Surrogate-model predictions

rhombohedral LaAlO3, single Ba atom replacing Al immediately neighbouring Cu at an interstitial site / ML-HSE06 (remark: shallow levels aren't counted) / location of ε(+3/+2) above the valence band edge: 0.59 eV
wurtzite GaN in P63mc, F_N-Nb_Ga pair / ML-HSE06 (remark: shallow levels aren't counted) / +3/+2 level, VBM-referenced: 1.29 eV
HfSiO4 in I41/amd, Ba_Hf-P_Si pair / ML-estimated HSE06 (remark: shallow levels aren't counted) / transition level above valence band (-3/-5): 7.11 eV
zinc-blende GaAs, interstitial Na paired with the Li interstitial at nearest-neighbour distance / ML-estimated HSE06 (remark: shallow levels aren't counted) / transition level above valence band (+2/0): 1.24 eV
cubic ZnS, Ga_S-Li_i complex / surrogate HSE06 (remark: shallow levels aren't counted) / (+1/0) level measured from the valence band maximum: 1.14 eV
monoclinic HfO2, complex of Ba on the Hf site and a vacant Hf site / surrogate HSE06 (remark: shallow levels aren't counted) / 0/-2 level relative to the VBM: 1.79 eV
diamond cubic Si in Fd-3m, one Ag atom in place of a host Si atom as a nearest neighbour of the Mn interstitial / ML-HSE06 (remark: shallow levels aren't counted) / transition level for +1/0 relative to the VBM: 0.33 eV
sphalerite-type CdTe, Ga_Cd-Fe_i pair / ML-predicted HSE06 (remark: shallow levels aren't counted) / ε(+3/+2) referenced to the valence band edge: 0.09 eV
wurtzite AlN, C at a site normally held by Al directly beside the Sr-on-Al substitution / surrogate HSE06 (remark: shallow levels aren't counted) / -2/-3 level, VBM-referenced: 5.33 eV
zinc-blende BAs, nearest-neighbour pair of a vacant B site and the Hf_B substitutional defect / estimated HSE06 (remark: shallow levels aren't counted) / 0/-1 thermodynamic level (from VBM): 0.82 eV
4H-SiC in P63mc, Sb_C-N_i pair / ML-estimated HSE06 (remark: shallow levels aren't counted) / +1/0 level, VBM-referenced: 1.25 eV
beta-Si3N4, nearest-neighbor pair of a Cr_i interstitial and a Ti atom occupying a Si site / estimated HSE06 (remark: shallow levels aren't counted) / energy of the 0/-1 transition above the valence band top: 4.03 eV
fluorite CaF2, nearest-neighbor pair of an Y_Ca substitution and a Si_F substitution / ML-estimated HSE06 (remark: shallow levels aren't counted) / position of the +1/0 level above the VBM: 4.42 eV
α-quartz SiO2, interstitial H atom and Ca at a site normally held by Si side by side / ML-HSE06 (remark: shallow levels aren't counted) / transition level above valence band (-1/-3): 7.53 eV
antiferrodistortive SrTiO3, complex of Cu in place of one Sr atom and W at a Sr site / ML-estimated HSE06 (remark: shallow levels aren't counted) / (+2/+1) level measured from the valence band maximum: 2.29 eV
alpha-quartz GeO2, interstitial Li atom adjacent to a single Fe interstitial / ML-estimated HSE06 (remark: shallow levels aren't counted) / +3/+2 level relative to the VBM: 1.42 eV
monoclinic ZrO2 in P21/c, Co at an interstitial site directly beside one Cr atom in an interstitial position / estimated HSE06 (remark: shallow levels aren't counted) / +4/+3 ionization level above the VBM: 2.19 eV
rutile TiO2, nearest-neighbor pair of Si in place of one Ti atom and a N atom occupying an O site / surrogate HSE06 (remark: shallow levels aren't counted) / +5/+4 ionization level above the VBM: 1.56 eV
diamond, complex of F on the C site and S substituting for C / surrogate HSE06 (remark: shallow levels aren't counted) / -1/-2 level relative to the VBM: 4.93 eV
HfZrO4 in Pc, Sr_Zr substitution beside cadmium substituting for hafnium, an ordered alloy / surrogate HSE06 (remark: shallow levels aren't counted) / transition level for +1/0 relative to the VBM: 0.59 eV
CuAu-I ordered InGaAs2 in P-4m2, Cl at an As site paired with an Y atom occupying a Ga site, an ordered alloy / surrogate HSE06 (remark: shallow levels aren't counted) / +2/+1 ionization level above the VBM: 0.48 eV
periclase (MgO), nearest-neighbour configuration of C at an interstitial site and the Ga_Mg substitutional defect / estimated HSE06 (remark: shallow levels aren't counted) / energy of the +3/+2 transition above the valence band top: 2.03 eV
InGaZnO4 in P2/m, La replacing a Ga atom next to a N_i interstitial, an ordered alloy / surrogate HSE06 (remark: shallow levels aren't counted) / 0/-1 charge-state transition energy above the VBM: 2.16 eV
h-BN in P63/mmc, W_B-C_i complex / ML-HSE06 (remark: shallow levels aren't counted) / ε(+2/+1) referenced to the valence band edge: 0.49 eV
α-Al2O3 in R-3c, As on Al's site next to C on Al's site / ML-predicted HSE06 (remark: shallow levels aren't counted) / +3/+1 level relative to the VBM: 3.23 eV
fluorite CeO2, complex of Ga in place of one Ce atom and Ti in place of one Ce atom / estimated HSE06 (remark: shallow levels aren't counted) / position of the -2/-3 level above the VBM: 3.48 eV
hexagonal La2O3, Cl at an interstitial site with Sn substituting for La as its nearest neighbour / surrogate HSE06 (remark: shallow levels aren't counted) / +2/+1 level, VBM-referenced: 2.32 eV
β-Ga2O3, Ge_Ga substitutional defect and the C interstitial side by side / surrogate HSE06 (remark: shallow levels aren't counted) / ε(+2/+1) − E_V: 2.81 eV
wurtzite BeO, first-neighbour pair formed by an extra N atom between lattice sites and W at a site normally held by Be / surrogate HSE06 (remark: shallow levels aren't counted) / ε(-1/-2) − E_V: 7.2 eV
molybdenite (MoS2) in P63/mmc, one F atom in an interstitial position with Ti at a site normally held by Mo as its nearest neighbour / surrogate HSE06 (remark: shallow levels aren't counted) / ε(-1/-2) referenced to the valence band edge: 0.69 eV
c-In2O3, single Fe atom replacing In next to Ti occupying one In site / estimated HSE06 (remark: shallow levels aren't counted) / transition level above valence band (+2/+1): 0.28 eV
germanium, nearest-neighbor pair of an extra, interstitial Cu atom and As at a Ge site / ML-estimated HSE06 (remark: shallow levels aren't counted) / transition level above valence band (+2/0): 0.55 eV